Approximate values: calculated results with some random noise added.

Evaluating the migration barrier (in all three dimensions) for S migration by the interstitial mechanism in Y2O3 (Ia-3, bixbyite, charge +2) with approximate r2SCAN gives about 1.26 eV.
In approximate r2SCAN (VASP, relaxed), the segregation energy from the bulk associated with substitutional Ga on Si site 3 (1 Ge and 3 Si neighbours) in plane 5 of the a-Ti₀.₅₀(Si,Ge)0.50/Si₀.₅Ge₀.₅ contact (wide sample 3) is about -0.14 eV.
Q: What is the approximate r2SCAN with HSE06 band edges hole barrier for crystalline Ti₃AlC₄ on top of amorphous ZrO₂, with 4.5 interfacial O atoms per nm² (remark: a learned potential made the glass; doubtful)? A: 4.04 eV.
Note on a titanium–beryllium defect pair (Ti_{Ga}–Be_{Ga}) in beta-Ga₂O₃: binding energy (positive if they attract) (Be_Ga(-1) + Ti_Ga(0) → Be_Ga–Ti_Ga(-1)) with approximate HSE06 is about -0.16 eV.
Applied to a vacancy–tin defect pair (V_{Si}–Sn_{Si}) in α-quartz O₂Si (remark: Sn_Si–v_Si(-2) can rearrange into a lower defect; Sn_Si–v_Si(-2) may not be converged; Sn_Si–v_Si can rearrange into a lower defect), approximate HSE06 gives the metastable transition level above valence band (-2/-3) as 5.70 eV.
With the approximate HSE06 functional, the binding energy (positive if they attract) (Nb_Mo(-1) + v_Mo(0) + h⁺ → Nb_Mo–v_Mo(0)) for a vacancy–niobium defect pair (V_{Mo}–Nb_{Mo}) in 2H-MoS₂ works out to 0.7 eV.
Going by approximate r2SCAN+rVV10 with HSE06 band edges, the electron barrier from the lower sheet into the upper for a W₀.₂₅Mo₀.₇₅S₂/HfSSe van der Waals heterostructure should be about 0.75 eV.
Approximate HSE06 | a sulfur–magnesium defect pair (S_{O}–Mg_{Hf}) in monoclinic HfO₂ | metastable transition level below conduction band (+2/+1) | about 2.44 eV
Going by approximate r2SCAN, the segregation energy (from the interior of Si) for F_i at the Si₀.₅Ge₀.₅/Si(111) heterointerface (0.65×10¹⁴ per cm²) (remark: the alloy is an ordered stand-in) should be about 0.0 eV.
The predicted binding energy (positive if they attract) (Ta_Hf(0) + O_i(-2) → Ta_Hf–O_i(-2)) for Ta on Hf's site next to interstitial O in HfZrO4 (Pc, an ordered alloy), using approximate HSE06, is -0.23 eV.
Applied to Cuᵢ diffusion in zinc-blende TeZn (1+ charge state), approximate HSE06 gives the migration barrier (in all three dimensions) as 0.40 eV.
